ML-DFT-HSE06 predicts that the point defect Sn$_\text{Zr}$ in ZrSnS$_{3}$ in Pnma, No. 62 (remark: further charges may be stable) has a transition level above valence band (0/-1) of 1.35 eV.

ML-r²SCAN with HSE06 band edges predicts that Cr on Te's site in FeSbTe in P21/c (remark: further charges may be stable) has a transition level above valence band (0/-1) of 0.69 eV.

ML-r²SCAN with HSE06 band edges gives the point defect Cl$_\text{O}$ in SrHf$_{3}$TiO$_{9}$ in P1, No. 1 (remark: further charges may be stable) a transition level above valence band (0/-1) of 4.54 eV.

ML-DD-RSH-CAM gives O on As's site in Sr3As4 in Fdd2 (remark: further charges may be stable) a transition level above valence band (0/-1) of 0.65 eV.

ML-DFT-HSE06 predicts that the point defect Mg$_\text{In}$ in InP in F$\bar{4}$3m, No. 216 (remark: further charges may be stable) has a transition level above valence band (0/-1) of 0.04 eV.

ML-DD-RSH-CAM gives the point defect N$_\text{Te}$ in Cu$_{2}$ZnSiTe$_{4}$ in I$\bar{4}$2m, No. 121 (remark: further charges may be stable) a transition level above valence band (0/-1) of 0.02 eV.

ML-r²SCAN with HSE06 band edges predicts that the point defect Va$_\text{F}$ in CsSb$_{2}$F$_{11}$ in P2$_{1}$/c, No. 14 (remark: further charges may be stable) has a transition level above valence band (0/-1) of 5.33 eV.

ML-r²SCAN with HSE06 band edges predicts that N on O's site in CsSm(CO3)2 in C2/c (remark: further charges may be stable; 4f levels left out) has a transition level above valence band (0/-1) of 2.76 eV.

ML-DD-RSH-CAM predicts that Ag on Mg's site in Ag2MgSnSe4 in I-4 (remark: further charges may be stable) has a transition level above valence band (0/-1) of 0.64 eV.

ML-r²SCAN+rVV10 with HSE06 band edges gives S on F's site in SnPO3F in P21/c (remark: further charges may be stable) a transition level above valence band (0/-1) of 1.61 eV.

ML-r²SCAN with HSE06 band edges predicts that the point defect Nd$_\text{Te}$ in CsNdTe$_{2}$ in R$\bar{3}$m, No. 166 (remark: further charges may be stable; 4f levels left out) has a transition level above valence band (0/-1) of 1.82 eV.

ML-r²SCAN with HSE06 band edges predicts that O on F's site in RaYF5 in C2/c (remark: further charges may be stable) has a transition level above valence band (0/-1) of 3.89 eV.

ML-DFT-HSE06 predicts that Ge on Te's site in MnGeTe2P4Se5 in R-3m (remark: further charges may be stable) has a transition level above valence band (0/-1) of 0.24 eV.

ML-DFT-HSE06 predicts that Mg on Sb's site in TbPtSb in F-43m (remark: further charges may be stable; 4f levels left out) has a transition level above valence band (0/-1) of 0.03 eV.

ML-DFT-HSE06 predicts that vanadium incorporated on the aluminum sublattice in Cu$_{2}$Al$_{2}$Te$_{3}$S in C2, No. 5 (remark: further charges may be stable) has a transition level above valence band (0/-1) of 1.19 eV.

ML-DD-RSH-CAM predicts that the point defect N$_\text{Te}$ in CuGa$_{2}$AsTe$_{2}$ in I$\bar{4}$m2, No. 119 (remark: further charges may be stable) has a transition level above valence band (0/-1) of 0.02 eV.

ML-r²SCAN with HSE06 band edges gives N on S's site in Cu2HgSiSe2S2 in Fmm2 (remark: further charges may be stable) a transition level above valence band (0/-1) of 0.28 eV.

ML-r²SCAN with HSE06 band edges predicts that the point defect Co$_\text{S}$ in Mg$_{2}$SiS$_{4}$ in Pnma, No. 62 (remark: further charges may be stable) has a transition level above valence band (0/-1) of 2.81 eV.

ML-DD-RSH-CAM predicts that the point defect O$_\text{Sn}$ in Cs$_{2}$SnW$_{3}$O$_{12}$ in C2, No. 5 (remark: further charges may be stable) has a transition level above valence band (0/-1) of 3.02 eV.

ML-DFT-HSE06 predicts that Li on Ca's site in CaInF5 in C2/c (remark: further charges may be stable) has a transition level above valence band (0/-1) of 1.56 eV.

ML-DFT-HSE06 gives the point defect Na$_\text{Sr}$ in Sr$_{2}$MgBiSb in Cmc2$_{1}$, No. 36 (remark: further charges may be stable) a transition level above valence band (0/-1) of 0.00 eV.

ML-r²SCAN with HSE06 band edges gives the point defect Si$_\text{Sb}$ in MgTa$_{2}$Ir$_{3}$Sb$_{3}$ in Cc, No. 9 (remark: further charges may be stable) a transition level above valence band (0/-1) of 0.05 eV.

ML-r²SCAN with HSE06 band edges predicts that the point defect Mg$_\text{Ga}$ in GaN in F$\bar{4}$3m, No. 216 (remark: further charges may be stable) has a transition level above valence band (0/-1) of 0.31 eV.

ML-DFT-HSE06 gives the point defect W$_\text{Ta}$ in YTa$_{7}$Sn$_{3}$Br$_{2}$O$_{21}$ in P$\bar{6}$, No. 174 (remark: further charges may be stable) a transition level above valence band (0/-1) of 2.59 eV.

ML-r²SCAN with HSE06 band edges predicts that Nb on Ti's site in ZnTiO3 in R-3 (remark: further charges may be stable) has a transition level above valence band (0/-1) of 4.35 eV.

ML-r²SCAN with HSE06 band edges predicts that the point defect K$_\text{Ba}$ in BaNaSeF in P4/nmm, No. 129 (remark: further charges may be stable) has a transition level above valence band (0/-1) of 0.51 eV.

ML-r²SCAN with HSE06 band edges predicts that the point defect N$_\text{B}$ in Al$_{7}$BN$_{8}$ in P$\bar{4}$m2, No. 115 (remark: further charges may be stable) has a transition level above valence band (0/-1) of 2.30 eV.

ML-r²SCAN with HSE06 band edges gives the point defect H$_\text{i}$ in SrCuSF in P4/nmm, No. 129 (remark: further charges may be stable) a transition level above valence band (0/-1) of 1.55 eV.

ML-r²SCAN with HSE06 band edges predicts that Sn on Sb's site in Sb2Mg4O9 in P-3c1 (remark: further charges may be stable) has a transition level above valence band (0/-1) of 1.45 eV.

ML-DFT-HSE06 gives the point defect N$_\text{Se}$ in AgBi$_{2}$Se$_{3}$Cl in P2$_{1}$/m, No. 11 (remark: further charges may be stable) a transition level above valence band (0/-1) of 0.00 eV.

ML-r²SCAN with HSE06 band edges predicts that Al on Ti's site in Hf7TiO16 in P1 (remark: further charges may be stable) has a transition level above valence band (0/-1) of 1.13 eV.